Estimated by a model fitted to DFT

Crystal  Symmetry  System  Method  Remark  Result
monoclinic ZrO2  -  Te substituting for O adjacent to a single Ca atom replacing Zr  surrogate HSE06  -  complex binding energy for total charge +6 2.02 eV
BN  F-43m  Na atom occupying a B site paired with a K_i interstitial  surrogate HSE06  -  Fermi-level-dependent binding energy at the conduction band's bottom 2.23 eV
monoclinic HfO2  -  Al on Hf's site next to Mn on Hf's site  ML-HSE06  -  charge-conserving binding energy for Al_Hf(0) + Mn_Hf(+1) → Al_Hf–Mn_Hf(+1) 0.69 eV
4H-SiC  -  V_Si vacancy beside a Si_C substitution  ML-predicted HSE06  -  binding energy with pair and constituents neutral 2.62 eV
alpha-Al2O3  R-3c  substitutional C on the Al sublattice next to interstitial Na  surrogate HSE06  shallow levels aren't counted  (+1/0) level measured from the valence band maximum 4.38 eV
wurtzite GaN  -  1NN complex of the As-on-N substitution with K occupying one Ga site  ML-predicted HSE06  -  Fermi-level-dependent binding energy at mid-gap 0.33 eV
bixbyite In2O3  Ia-3  O vacancy as a nearest neighbour of an interstitial Be atom  ML-HSE06  -  binding energy (attraction positive) for v_O(+2) + Be_i(+2) → v_O–Be_i(+4) -1.27 eV
Si2N2O  Cmc21  F_O-Mn_Si complex  estimated HSE06  shallow levels aren't counted  +1/0 transition level relative to the CBM (downward) 5.17 eV
HfSiO4  -  P interstitial, q = +3, zircon-type  estimated HSE06  -  migration barrier 1.62 eV
anatase TiO2  -  Mg atom occupying a Ti site next to a Na interstitial  surrogate HSE06  -  stabilization energy of the pair in Mg_Ti(+1) + Na_i(+1) → Mg_Ti–Na_i(+2) 0.15 eV
beta-Ga2O3  C2/m  complex of a Li_Ga substitution and an extra, interstitial F atom  ML-predicted HSE06  -  binding energy (attraction positive) for Li_Ga(0) + F_i(0) → Li_Ga–F_i(0) 1.58 eV
wurtzite AlN  -  N at an interstitial site with the N_Al substitutional defect as its nearest neighbour  ML-HSE06  -  energy lowering upon pairing, N_Al(+1) + N_i(0) → N_Al–N_i(+1) 3.65 eV
diamond cubic Si  Fd-3m  nearest-neighbor pair of an extra, interstitial Li atom and Sb in place of one Si atom  surrogate HSE06  -  binding energy (positive if they attract) (Sb_Si(+1) + Li_i(+1) → Sb_Si–Li_i(+2)) -0.4 eV
LaAlO3  R-3c  Sn migration by the interstitial mechanism, rhombohedral, charge +2  ML-predicted HSE06  -  migration barrier 1.45 eV
HfZrO4  Pc  complex of Na in place of one Hf atom and Ti on the Zr site, an ordered alloy  ML-estimated HSE06  shallow levels aren't counted  -1/-3 ionization level above the VBM 1.59 eV
cubic GaAs  -  La_Ga-S_As pair  ML-predicted HSE06  -  stabilization energy of the pair in La_Ga(0) + S_As(+1) → La_Ga–S_As(+1) 0.37 eV